Throughout this document, values are a machine-learned model's estimates of what the named functional would produce, not calculations or measurements. Some random noise has been added.

What does estimated HSE06 give for the binding energy (drop in energy from two distant neutral defects to one neutral pair) of interstitial Ti immediately neighbouring Li at a site normally held by Ga in GaSb (F-43m)? 2.0 eV.
With the estimated HSE06 functional, the association energy (energy released on pairing, with all species neutral) for an extra Na atom between lattice sites trapped at the V_O defect in polar orthorhombic HfO2 works out to 1.7 eV.
Within the estimated r2SCAN+rVV10 approximation, the relaxed work of separation for Re(0001)/MoO2(010) (tugarinovite structure) with F at a coverage of 0.85 ML between film and substrate (remark: this method has passed no lab check, and failed one on pairs that react) takes the value about 0.93 J/m².
For the Al(001)/rock salt-type MgO(001) interface with 13.9 atoms of S per square nanometre (remark: not checked against measurements), the estimated r2SCAN work of separation after relaxation is 0.3 J/m².
For the dopant segregation energy (best interface site relative to the semiconductor interior, negative if the interface is preferred) for Zn on a host lattice site placed at the AuGa-on-Ge(110) interface (remark: an idealized interface), the estimated r2SCAN value is -0.6 eV.
